compound, symmetry, case, theory, remark, result
melt-quenched amorphous Ge₀.₁₉Si₀.₁Te₀.₅₅Se₀.₁₆, -, -, an ML model of a learned potential, -, dens. 4.77 g cm⁻³
melilite-type Ba₂MgGe₂O₇, -, C incorporated on the O sublattice, ML-DD-RSH-CAM, further charges may be stable, (-1/0) charge transition level above the VBM 5.31 eV
BiGaO₃, #62, -, ML-r2SCAN meta-GGA, -, average electron effective mass 0.57 m0
hcp Lu(101̄0)/cubic RbCl(100) contact, -, -, ML-r2SCAN+rVV10 with HSE06 band edges, this method failed a lab check, φBn 0.68 eV